A fitted model's guesses for known or invented materials (not calculations):

formula & space group & method & result \\
\hline
V2SiPtN & P4/mmm & ML-r2SCAN & cohesive energy 5.75 eV/atom \\
orthorhombic perovskite-structured LaInO₃(010) with a Be(0001) overlayer & - & ML-r2SCAN+rVV10 & spacing 1.48 Å \\